ML-r²SCAN gives a solid solution of technetium in silver at a temperature of 600 K a GB segregation free energy of -0.04 eV.
ML-r²SCAN predicts that a solid solution of arsenic in copper at a temperature of 400 K has a GB segregation free energy of -0.64 eV.
ML-r²SCAN gives Y in Co at 650 K a GB segregation free energy of -1.51 eV.
ML-r²SCAN gives a solid solution of carbon in molybdenum at a temperature of 700 K a GB segregation free energy of -2.24 eV.
ML-r²SCAN predicts that Sb in Ti at 650 K has a GB segregation free energy of -0.31 eV.
ML-r²SCAN gives a solid solution of ruthenium in tantalum at a temperature of 500 K a GB segregation free energy of -0.45 eV.
ML-r²SCAN predicts that a solid solution of hafnium in aluminum at a temperature of 800 K has a GB segregation free energy of -0.32 eV.
ML-r²SCAN predicts that a solid solution of chromium in nickel at a temperature of 700 K has a GB segregation free energy of -0.18 eV.
ML-r²SCAN predicts that a solid solution of chlorine in aluminum at a temperature of 550 K has a GB segregation free energy of -1.41 eV.
ML-r²SCAN gives a solid solution of magnesium in copper at a temperature of 900 K a GB segregation free energy of -0.44 eV.
ML-r²SCAN predicts that K in Ag at 600 K has a GB segregation free energy of -0.82 eV.
ML-r²SCAN gives a solid solution of fluorine in cobalt at a temperature of 550 K a GB segregation free energy of -1.30 eV.
ML-r²SCAN predicts that a solid solution of strontium in nickel at a temperature of 900 K has a GB segregation free energy of -2.15 eV.
ML-r²SCAN predicts that a solid solution of nitrogen in tantalum at a temperature of 500 K has a GB segregation free energy of -1.33 eV.
ML-r²SCAN gives O-doped hcp-Co at 750 K a GB segregation free energy of -0.87 eV.
ML-r²SCAN predicts that Sr in Ni at 700 K has a GB segregation free energy of -2.18 eV.